junction between PbHf0.75Ge0.25O3 and BiAlO3 on a (001) Ba0.5Pb0.5Sn0.5Ti0.5O3 substrate by an ML model of a dielectric-dependent hybrid with spin–orbit coupling (remark: this method failed a lab check) => electron barrier from the first layer into the second layer -0.84 eV
junction between LaSc0.5Lu0.5O3 and lanthanum indate on a (001) SrSnO3 substrate by an ML model of a dielectric-dependent hybrid with spin–orbit coupling (remark: this method failed a lab check) => electron barrier from the first layer into the second layer -1.52 eV
β-AlIn0.25Ga0.75O3/β-Al1.5In0.25Ga0.25O3 on β-Ga2O3(−201) by an ML model of a dielectric-dependent hybrid with spin–orbit coupling (remark: this method failed a lab check) => electron barrier from the first layer into the second layer 0.38 eV
junction between β-(Al0.75Ga0.25)2O3 and β-(Al0.75In0.25)2O3 on a (010) β-Al0.5In0.5GaO3 substrate by an ML model of a dielectric-dependent hybrid with spin–orbit coupling (remark: this method failed a lab check) => electron barrier from the first layer into the second layer -0.52 eV
NaTaO3/BiInO3 on SrTiO3(001) by an ML model of a dielectric-dependent hybrid with spin–orbit coupling (remark: this method failed a lab check) => electron barrier from the first layer into the second layer 0.28 eV
junction between β-(In0.25Ga0.75)2O3 and β-(Al0.25Ga0.75)2O3 on a (−201) β-Al1.25In0.5Ga0.25O3 substrate by an ML model of a dielectric-dependent hybrid with spin–orbit coupling (remark: this method failed a lab check) => electron barrier from the first layer into the second layer 0.44 eV
junction between calcium stannate and calcium hafnate on a (001) LaScO3 substrate by an ML model of a dielectric-dependent hybrid with spin–orbit coupling (remark: this method failed a lab check) => electron barrier from the first layer into the second layer 2.37 eV
junction between β-Al0.25In0.25Ga1.5O3 and β-(In0.125Ga0.875)2O3 on a (010) β-Al0.25Ga1.75O3 substrate by an ML model of a dielectric-dependent hybrid with spin–orbit coupling (remark: this method failed a lab check) => electron barrier from the first layer into the second layer -0.23 eV
junction between β-AlGaO3 and β-Ga2O3 on a (010) β-AlIn0.5Ga0.5O3 substrate by an ML model of a dielectric-dependent hybrid with spin–orbit coupling (remark: this method failed a lab check) => electron barrier from the first layer into the second layer -1.04 eV
junction between Ca0.5Pb0.5Zr0.5Hf0.5O3 and potassium tantalate on a (001) Na0.5Ag0.5SbO3 substrate by an ML model of a dielectric-dependent hybrid with spin–orbit coupling (remark: this method failed a lab check) => electron barrier from the first layer into the second layer -1.85 eV
junction between β-(Al0.375Ga0.625)2O3 and β-(Al0.75In0.25)2O3 on a (−201) β-Al0.25Ga1.75O3 substrate by an ML model of a dielectric-dependent hybrid with spin–orbit coupling (remark: this method failed a lab check) => electron barrier from the first layer into the second layer 0.37 eV
β-Al1.25In0.25Ga0.5O3/β-In0.25Ga1.75O3 on β-Al0.75In0.25GaO3(001) by an ML model of a dielectric-dependent hybrid with spin–orbit coupling (remark: this method failed a lab check) => electron barrier from the first layer into the second layer -0.81 eV
junction between K0.5Na0.5TaO3 and Ca0.5Pb0.5Sn0.5Ti0.5O3 on a (001) NaTaO3 substrate by an ML model of a dielectric-dependent hybrid with spin–orbit coupling (remark: this method failed a lab check) => electron barrier from the first layer into the second layer 0.77 eV
junction between β-(In0.25Ga0.75)2O3 and β-Ga2O3 on a (001) β-AlGaO3 substrate by an ML model of a dielectric-dependent hybrid with spin–orbit coupling (remark: this method failed a lab check) => electron barrier from the first layer into the second layer 0.44 eV
junction between YLuO3 and Ba0.5Sr0.5HfO3 on a (001) Ba0.5Sr0.5HfO3 substrate by an ML model of a dielectric-dependent hybrid with spin–orbit coupling (remark: this method failed a lab check) => electron barrier from the first layer into the second layer -1.01 eV
β-AlIn0.5Ga0.5O3/β-Al0.5Ga1.5O3 on β-Al1.5In0.5O3(001) by an ML model of a dielectric-dependent hybrid with spin–orbit coupling (remark: this method failed a lab check) => electron barrier from the first layer into the second layer 0.25 eV
junction between β-Al0.75In0.5Ga0.75O3 and β-(Al0.375Ga0.625)2O3 on a (010) β-In0.25Ga1.75O3 substrate by an ML model of a dielectric-dependent hybrid with spin–orbit coupling (remark: this method failed a lab check) => electron barrier from the first layer into the second layer 0.69 eV
KTa0.75Sb0.25O3/Ba0.5Sr0.5Hf0.75Ti0.25O3 on KTaO3(001) by an ML model of a dielectric-dependent hybrid with spin–orbit coupling (remark: this method failed a lab check) => electron barrier from the first layer into the second layer 0.79 eV
junction between β-(Al0.625Ga0.375)2O3 and β-(Al0.375Ga0.625)2O3 on a (−201) β-Al0.5Ga1.5O3 substrate by an ML model of a dielectric-dependent hybrid with spin–orbit coupling (remark: this method failed a lab check) => electron barrier from the first layer into the second layer -0.47 eV
junction between Na0.5Ag0.5SbO3 and calcium titanate on a (001) BaTiO3 substrate by an ML model of a dielectric-dependent hybrid with spin–orbit coupling (remark: this method failed a lab check) => electron barrier from the first layer into the second layer 1.87 eV
junction between potassium tantalate and SrZr0.25Hf0.75O3 on a (001) YIn0.75Lu0.25O3 substrate by an ML model of a dielectric-dependent hybrid with spin–orbit coupling (remark: this method failed a lab check) => electron barrier from the first layer into the second layer 2.22 eV
junction between lead metastannate and Y0.5Bi0.5ScO3 on a (001) LaScO3 substrate by an ML model of a dielectric-dependent hybrid with spin–orbit coupling (remark: this method failed a lab check) => electron barrier from the first layer into the second layer 1.34 eV
La0.5Y0.5ScO3/NaSbO3 on Ba0.5Sr0.5Zr0.25Ti0.75O3(001) by an ML model of a dielectric-dependent hybrid with spin–orbit coupling (remark: this method failed a lab check) => electron barrier from the first layer into the second layer -4.01 eV
junction between SrSn0.25Ti0.75O3 and sodium tantalate on a (001) BaHf0.25Ti0.75O3 substrate by an ML model of a dielectric-dependent hybrid with spin–orbit coupling (remark: this method failed a lab check) => electron barrier from the first layer into the second layer 0.19 eV